# Properties predicted by machine learning for real and hypothetical materials

film of Pb (001) on LaScO₃ (001) by ML-r2SCAN+rVV10 (remark: this method failed a lab check) => reversible work per unit area to separate the interface into two free surfaces 0.5 J/m^2
MgPd₃Sn in C2/c by ML-r2SCAN => bulk modulus K 131 GPa
In₂Si₂O₇ in P2₁/c, Cr-on-Si substitution, under the most favorable growth conditions for the defect by ML-r2SCAN with HSE06 band edges (remark: further charges may be stable) => defect formation energy with EF halfway between the VBM and CBM 0.8 eV
NaAg15Al16Se8Te24 in P1, (110) surface by ML-r2SCAN => surface energy σ 0.3 J/m^2
AgNiAsS2 in Cmc21 by ML-r2SCAN => bulk modulus K 79 GPa
Co₂FeSi (100) [Fm3̄m]/CuSbS₂ (001) [Pnma] by ML-r2SCAN+rVV10 (remark: this method failed a lab check) => work per unit area to separate the interface into two free surfaces 2.5 J/m^2
Hf₃Rh₂Pt in R3̄m by ML-r2SCAN => predicted band gap 0.0 eV
AgBi₂RuO₆ in R3 by ML-r2SCAN => static dielectric constant κ 45
Zr₃Te in I4̄ by ML-r2SCAN => bare plasma frequency ωpl 1.4 eV
Ag3Pd5 on SiGe(001) by ML-r2SCAN with HSE06 band edges (remark: this method failed a lab check) => n-type SBH 0.7 eV
Ca₃SnO in Imma, N-on-O substitution, under the most favorable growth conditions for the defect by ML-r2SCAN with HSE06 band edges (remark: further charges may be stable) => defect formation energy with EF halfway between the VBM and CBM -0.5 eV
Li₄TaNb₃O₁₂ in R3, Cr-on-Nb substitution by ML-HSE06 (remark: further charges may be stable) => acceptor level (0/-) above Ev 2.0 eV
AuAsO3 in R-3 by ML-HSE06+D3 => predicted band gap 0.7 eV
amorphous Sn57Ti38Zr5 oxide by ML-r2SCAN+rVV10 (remark: a learned potential made the glass) => formation energy per atom -2.5 eV/atom
Cr (110) [Im3̄m]/SrO (100) [Fm3̄m] interface by ML-r2SCAN+rVV10 with HSE06 band edges (remark: this method failed a lab check) => n-type SBH 1.5 eV
La3SiBr3 in I4132 by ML-r2SCAN+rVV10 (remark: without LO-TO splitting) => maximum zone-center phonon frequency (no LO-TO splitting) 254 1/cm